Surrogate-model predictions

Calculations on P-6m2 MoP(10-11) on P63/mcm Y5Si3(10-10) with ML-estimated r²SCAN+rVV10 yield a work of separation of 3.48 J/m². With ML-estimated r²SCAN+rVV10, we obtain for a film of WSe2(0001) on LiBr(100) a work of separation of 0.27 J/m². With ML-estimated r²SCAN+rVV10, we obtain for P63/mmc Ti2AlN(0001) on I4/m Zr5Te4(100) a work of separation of 2.03 J/m². Calculations on Pnma Co2Si(001) on Pnnm PtGe2(010) with ML-estimated r²SCAN+rVV10 yield a work of separation of 2.77 J/m². With ML-estimated r²SCAN+rVV10, we obtain for P63/mmc Cd(0001) on R32 Ni3S2(10-11) a work of separation of 0.97 J/m². Calculations on a film of Th(100) on Li2Se(110) with ML-estimated r²SCAN+rVV10 (remark: this method failed a lab check: work of separation) yield a work of separation of 0.85 J/m². With ML-estimated r²SCAN+rVV10, we obtain for a film of LaAsTe(100) on LaOF(101) a work of separation of 0.57 J/m². Calculations on a film of ZrTe3(001) on ZnIn2Te4(100) with ML-estimated r²SCAN+rVV10 (remark: this method failed a lab check: work of separation) yield a work of separation of 0.24 J/m².